# Surrogate-model predictions for known or invented materials (not simulated directly)

In$_{0.4375}$Al$_{0.4375}$Ga$_{0.125}$P$_{0.625}$Sb$_{0.375}$/Al$_x$Ga$_{1-x}$Sb (x = 0.125) grown on GaSb(001) was studied in ML-HSE06+SOC (remark: this method failed a lab check), where its CBM of Al$_{0.125}$Ga$_{0.875}$Sb relative to In$_{0.4375}$Al$_{0.4375}$Ga$_{0.125}$P$_{0.625}$Sb$_{0.375}$ equals 0.1 eV.